Values estimated by a neural network for materials that may not exist (not simulated directly)

crystal  functional  remark  conduction band offset ΔE_c (positive if lower in the first layer) [eV]
junction between InAlAs (In content 12.5%) and InAlP (In content 87.5%), (110) orientation, at the in-plane lattice constant of InP  ML-HSE06 with spin–orbit coupling  this method failed a lab check  -0.38
In0.5Al0.5As0.25P0.75/In0.3125Al0.6875P on In0.375Al0.625P(001)  ML-HSE06 with spin–orbit coupling  this method failed a lab check  -0.15